Formula  Symmetry  Theory  Static dielectric constant κ
Na2US2(AlS3)  P1  ML-r²SCAN+U and HSE06  14.2
Ba2Sr2Sb2S  No. 139  ML-r²SCAN and r²SCAN+rVV10  27.0
RbTcO4  I41/a  ML-r²SCAN and PBEsol+U  5.35
RbZnSn3F9  No. 188  ML-DFT (r2SCAN)  11.9
Ca2ZnO3  P-3m1  ML-r²SCAN0  21.2
Na2CeAg2S4  C2/m  ML-DFT (r2SCAN)  16.1
SrTi3Nb4Si3O23  No. 5  ML-DFT (r2SCAN)  29.5
K2RhF6  No. 164  ML-r²SCAN and HSE06  6.40
Ba3Mo4Pb9O24  No. 15  ML-r²SCAN and r²SCAN+rVV10  22.0
In2SiO5  No. 58  ML-hybrid DFT (HSE06)  7.5
BaGe2P2  No. 105  ML-DFT (r2SCAN)  18.0
Pd3PtS4  No. 84  ML-r²SCAN and r²SCAN+rVV10  19.6
Li2NiMnTi2O8  No. 12  ML-r²SCAN+U and HSE06  18.8
K2Te3H3Se3O6F3  P1  ML-r²SCAN and r²SCAN+rVV10  10.8
Cs3K7BaSb4  R3m  ML-r²SCANh  12.1
Zn6Te4SeS  No. 29  ML-DFT (r2SCAN)  10.2
AgInSe2  I-42d  ML-DFT (r2SCAN)  11.6
Hf9Hg13Cl2O27  No. 2  ML-r²SCANh  14.1
Fe8Ga3O16  No. 36  ML-r²SCAN+U and HSE06  15.6
Ra3(PO4)2  No. 166  ML-DFT (r2SCAN)  13.4
Cu6TaNbS8  P-4m2  ML-r²SCAN and HSE06  5.82
YBiMo2O9  P-62m  ML-r²SCAN+U  19.6
Na4Li7CuP4  No. 215  ML-HSEsol  15.1
BiCoMn2O6  No. 13  ML-r²SCAN+U and HSE06  24.9